These calculated values have been blurred a little, so none is exact

* o-HfO2 [Pca21], complex of a vacant O site and substitutional Sr on the Hf site at nearest-neighbour separation: approximate HSE06 pair binding energy at total charge -2 0.19 eV
* β-Ga2O3, C at a site normally held by O and Zr substituting for Ga on neighbouring sites: approximate HSE06 (remark: C_O–Zr_Ga(+4) has rearranged away from the named sites; C_O–Zr_Ga(+4) may not be converged) energy lowering upon pairing, C_O(+3) + Zr_Ga(+1) → C_O–Zr_Ga(+4) -1.23 eV
* wurtzite BeO [P63mc], F on O's site next to interstitial H: approximate HSE06 energy released by the reaction F_O(-1) + H_i(-1) → F_O–H_i(-2) 0.11 eV
* InGaZnO4 [P2/m], Zn on Ga's site next to a vacancy of Ga, an ordered alloy: approximate HSE06 (remark: Zn_Ga–v_Ga(+1) can rearrange into a lower defect; the host may rearrange around Zn_Ga–v_Ga(+1); the host may rearrange around v_Ga(0); v_Ga can rearrange into a lower defect) binding energy for Zn_Ga(+1) + v_Ga(0) → Zn_Ga–v_Ga(+1) 1.53 eV
* zinc-blende SiGe [F-43m], vacancy on the Ge site next to a H atom at an interstitial site, an ordered alloy: approximate HSE06 (remark: v_Ge–H_i(0) can rearrange into a lower defect; v_Ge(-1) can rearrange into a lower defect) binding energy associated with v_Ge(-1) + H_i(+1) → v_Ge–H_i(0) 2.14 eV
* wurtzite AlN [P63mc], C on N's site next to Zn on Al's site: approximate HSE06 (remark: C_N–Zn_Al(+3) has rearranged away from the named sites) reaction energy gain for C_N(+3) + Zn_Al(0) → C_N–Zn_Al(+3) 2.9 eV
* zinc-blende GaAs [F-43m], Be on the Ga sublattice directly beside one Si atom in place of a host Ga atom: approximate HSE06 binding energy, neutral complex from neutral partners 1.33 eV
* 4H-SiC, Ti-on-Si substitution paired with an extra N atom between lattice sites at nearest-neighbour distance: approximate HSE06 (remark: Ti_Si–N_i can rearrange into a lower defect; N_i can rearrange into a lower defect) binding energy of the neutral pair 1.33 eV